CsNaSiF6 (Pna21) was studied in ML-DFT-r2SCAN, where its estimated smallest direct band-gap energy E_g,dir equals 8.07 eV. GdNiH3 (Pm-3m) was studied in ML-DFT-r2SCAN, where its R at λ = 450 nm equals 34.4 %.